## trigonal As<sub>3</sub>Be<sub>6</sub>La<sub>6</sub>Ni<sub>42</sub>Si<sub>8</sub> [P-3m1]
ML-r2SCAN meta-GGA results
interband ε2 (1.25 eV): 36

## orthorhombic Ir<sub>2</sub>LaMg<sub>3</sub>RhY<sub>2</sub> [Amm2]
ML-r2SCAN meta-GGA results
interband ε2 (1.25 eV): 32

## orthorhombic InLa<sub>9</sub>Pd<sub>5</sub>Zn<sub>2</sub> [Pmma]
ML-r2SCAN meta-GGA results
interband ε2 (1.25 eV): 26

## tetragonal MgZn<sub>2</sub>Zr [P4/mmm]
ML-r2SCAN meta-GGA results
interband ε2 (1.25 eV): 20

## rhombohedral Al<sub>3</sub>Ca<sub>2</sub>Ir [R-3m]
ML-r2SCAN meta-GGA results
interband ε2 (1.25 eV): 28

## tetragonal AgIrVZn [I-4m2]
ML-r2SCAN meta-GGA results
interband ε2 (1.25 eV): 38

## orthorhombic InY<sub>2</sub> [Cmcm]
ML-r2SCAN meta-GGA results
interband ε2 (1.25 eV): 25

## monoclinic Mg<sub>3</sub>Pt<sub>2</sub>RhSb<sub>4</sub> [Cm]
ML-r2SCAN meta-GGA results
interband ε2 (1.25 eV): 23